All values below are estimates from a machine-learned model of what the named method would give, not calculations or measurements. Some random noise has been added.

Note that the ML-estimated r2SCAN segregation energy per atom (most stable interface position minus a position inside the semiconductor) for substitutional Mg sitting between the amorphous SnO2 film and the Si(001) surface (remark: an idealized interface; a learned potential made the glass) is about -3.8 eV.
Q: What is the ML-estimated r2SCAN interface segregation energy for one O atom in an interstitial position at the SiGe(001) face beneath a layer of Yb3Si5 (remark: an idealized interface)? A: about -1.7 eV.
ML-estimated r2SCAN interface segregation energy for an extra H atom between lattice sites at the junction of ZrMo2 and Si(111) (remark: an idealized interface): -2.14 eV.
Method: ML-estimated r2SCAN; property: segregation energy per atom (most stable interface position minus a position inside the semiconductor); structure: interstitial S at the interface between ZrSi and Si(110) (remark: an idealized interface); value: about -1.5 eV.
Estimated segregation energy per atom (most stable interface position minus a position inside the semiconductor) for a single Cu interstitial at the VPd3 (relaxed from COD 2311010)/SiGe(001) interface (remark: an idealized interface) (ML-estimated r2SCAN): about -2.3 eV.
In ML-estimated r2SCAN, the interface segregation energy (referenced to the dopant inside the semiconductor, negative if the best interface site attracts it) associated with interstitial Ag placed at the YGe-on-SiGe(110) interface (remark: an idealized interface) is about -1.38 eV.
The dopant segregation energy for vanadium at an interstitial site at the interface between Y and Si(110) (remark: an idealized interface), according to ML-estimated r2SCAN, is about -2.6 eV.
As for substitutional In sitting between the Zr5Ge3 (Mn5Si3 type) film and the SiGe(110) surface (remark: an idealized interface), the minimum segregation energy (interface minus semiconductor interior, at the most favourable site) with ML-estimated r2SCAN comes out at -1.4 eV.
If you need the minimum segregation energy (interface minus semiconductor interior, at the most favourable site) for Ga at a site normally held by Si where amorphous In0.9P0.1O1.6 meets Si(001) (remark: an idealized interface; a learned potential made the glass), ML-estimated r2SCAN gives about -0.2 eV.
The table lists the ML-estimated r2SCAN dopant segregation energy (positive if the dopant prefers the semiconductor interior to every interface site) for one Pt atom in an interstitial position located at the SiGe(110)/Pt3Si boundary (remark: an idealized interface) as -2.6 eV.
Using ML-estimated r2SCAN, we find that the dopant segregation energy for S substituting for Si at the ScNi2Ga (relaxed from COD 1523490)/Si(001) interface (remark: an idealized interface) is -2.85 eV.
System: an extra W atom between lattice sites at an interface site in the CoSi (FeSi type)/Si(111) stack (remark: an idealized interface); functional: ML-estimated r2SCAN; segregation energy (energy change on moving the dopant from inside the semiconductor to its most stable interface site): -2.1 eV.
This section concerns Si on the Ge sublattice at the interface of Zr2Si on Ge(111) (remark: an idealized interface), whose interface segregation energy in ML-estimated r2SCAN is 0.0 eV.
For the segregation energy per atom (most stable interface position minus a position inside the semiconductor) for an interface between CaGe2 (CaSi2 type) and Si(111) containing vanadium at an interstitial site (remark: an idealized interface), the ML-estimated r2SCAN value is -0.51 eV.
